Surrogate-model predictions

| formula | theory | remark | result |
|---|---|---|---|
| orthorhombic PtGe(011) on rhombohedral Ba$_{2}$NF(0001) | surrogate r²SCAN+rVV10 | this method failed a lab check: work of separation | work of interfacial separation 0.85 J/m2 |
| Fm-3m CaF2(110) on C2221 Y3TaO7(100) | surrogate r²SCAN+rVV10 | - | work of interfacial separation 1.28 J/m2 |
| monoclinic Ir$_{4}$Si$_{5}$(001) on tetragonal AgAuF$_{4}$(100) | surrogate r²SCAN+rVV10 | this method failed a lab check: work of separation | work of interfacial separation 3.82 J/m2 |
| cubic Fe(110) on monoclinic CuAl(001) | surrogate r²SCAN+rVV10 | - | work of interfacial separation 3.56 J/m2 |
| tetragonal FePt(100) on 4H-CdBr$_{2}$(0001) [4H polytype] | surrogate r²SCAN+rVV10 | this method failed a lab check: work of separation | work of interfacial separation 0.5 J/m2 |
| triclinic CaGe$_{2}$O$_{5}$(10$\bar{1}$) on tetragonal Ba$_{2}$ZrO$_{4}$(110) | surrogate r²SCAN+rVV10 | - | work of interfacial separation 1.72 J/m2 |
| tetragonal Nb$_{5}$Si$_{3}$(100) on orthorhombic VB(111) | surrogate r²SCAN+rVV10 | - | work of interfacial separation 4.46 J/m2 |
| I4/mcm Ir3Si(001) on R-3m BaTiF6(10-10) | surrogate r²SCAN+rVV10 | this method failed a lab check: work of separation | work of interfacial separation 0.39 J/m2 |
| tetragonal AgLaOS(001) on cubic AlP(110) | surrogate r²SCAN+rVV10 | - | work of interfacial separation 1.09 J/m2 |
| orthorhombic CrSBr(001) on monoclinic As$_{2}$Se$_{3}$(010) | surrogate r²SCAN+rVV10 | - | work of interfacial separation 0.2 J/m2 |
| K(110) coating on Ti-terminated Ti$_{5}$Si$_{3}$(10$\bar{1}$1) | surrogate r²SCAN+rVV10 | this method has passed no lab check, and failed one on pairs that react | work of separation (WoS) 0.91 J/m2 |
| Os(0001) coating on Ti-terminated Ti$_{2}$SC(0001) | surrogate r²SCAN+rVV10 | this method has passed no lab check, and failed one on pairs that react | work of separation (WoS) 5.65 J/m2 |
| Fm-3m Ir2P(111) on Fm-3m ZrC(100) | surrogate r²SCAN+rVV10 | - | work of interfacial separation 3.41 J/m2 |
| hexagonal Tc(10$\bar{1}$1) on fcc Pt(100) | surrogate r²SCAN+rVV10 | - | work of interfacial separation 5.57 J/m2 |
| monoclinic ZrTe$_{3}$(001) on tetragonal CoPt(001) | surrogate r²SCAN+rVV10 | - | work of interfacial separation 1.86 J/m2 |
| cubic LaPt$_{2}$(111) on hexagonal BeO(0001)A | surrogate r²SCAN+rVV10 | this method failed a lab check: work of separation | work of interfacial separation 2.37 J/m2 |